cubic LaSn3(111) deposited on L12 HfIr3(111)
functional: ML-r2SCAN+rVV10
contact potential difference Φ(LaSn3) − Φ(HfIr3): -1.03 eV

tetragonal WSi2(001) deposited on C15 MgCu2(100)
functional: ML-r2SCAN+rVV10
contact potential difference Φ(WSi2) − Φ(MgCu2): 0.37 eV

tetragonal MnGa(101) deposited on cubic HfN(100)
functional: ML-r2SCAN+rVV10
contact potential difference Φ(MnGa) − Φ(HfN): 2.45 eV

cubic YPt3(111) deposited on cubic Fe4N(100)
functional: ML-r2SCAN+rVV10
contact potential difference Φ(YPt3) − Φ(Fe4N): 0.21 eV

hexagonal Mg(10-11) deposited on LuAu2(110) (Fd-3m)
functional: ML-r2SCAN+rVV10
contact potential difference Φ(Mg) − Φ(LuAu2): -0.54 eV

Pm-3m LaB6(111) on Pm-3m NdHg(110), fit 4
functional: ML-r2SCAN+rVV10
contact potential difference Φ(LaB6) − Φ(NdHg): 0.48 eV

CsCl-type NdCd(111) deposited on CsCl-type ThTe(110)
functional: ML-r2SCAN+rVV10
contact potential difference Φ(NdCd) − Φ(ThTe): 0.48 eV

orthorhombic SrRuO3(100) deposited on tetragonal TaP(001)
functional: ML-r2SCAN+rVV10
contact potential difference Φ(SrRuO3) − Φ(TaP): 0.29 eV

monoclinic TaTe2(20-1) deposited on orthorhombic SrSn(010)
functional: ML-r2SCAN+rVV10
contact potential difference Φ(TaTe2) − Φ(SrSn): 2.81 eV

P4/mmm CoPt(101) on Ibam Ti6Ge5(110)
functional: ML-r2SCAN+rVV10
contact potential difference Φ(CoPt) − Φ(Ti6Ge5): 0.52 eV

Fm-3m LaSe(100) on P63/mmc WB2(0001), fit 2
functional: ML-r2SCAN+rVV10
contact potential difference Φ(LaSe) − Φ(WB2): -3.01 eV

L10 MnPt(110) deposited on fcc Au(100), lattice match 4
functional: ML-r2SCAN+rVV10
contact potential difference Φ(MnPt) − Φ(Au): -0.62 eV

cubic HfN(100) deposited on cubic ScS(100)
functional: ML-r2SCAN+rVV10
contact potential difference Φ(HfN) − Φ(ScS): -0.55 eV

hcp Er(0001) deposited on hexagonal TaS2(0001)
functional: ML-r2SCAN+rVV10
contact potential difference Φ(Er) − Φ(TaS2): -2.69 eV

cubic TiW(100) [bcc (100)] deposited on orthorhombic PtGe2(101)
functional: ML-r2SCAN+rVV10
contact potential difference Φ(TiW) − Φ(PtGe2): -0.82 eV

P63/mcm Ti5Si3(10-10) on Pnma NiSi(111)
functional: ML-r2SCAN+rVV10
contact potential difference Φ(Ti5Si3) − Φ(NiSi): -0.88 eV